Surrogate-model predictions

compound; functional; remark; work of separation [J/m²]
Rb2PtCl6(111)/Pb3O4(110) interface; surrogate r2SCAN+rVV10; -; 0.32
C2/m NbAs2(10-1) on Fm-3m NaI(100); surrogate r2SCAN+rVV10; this method failed a lab check: work of separation; 0.29
BeTe(100)/NaCl(100) interface; surrogate r2SCAN+rVV10; -; 0.49
Cmmm BiTi8O7(010) on I4/mmm TiAl3(001); surrogate r2SCAN+rVV10; -; 2.2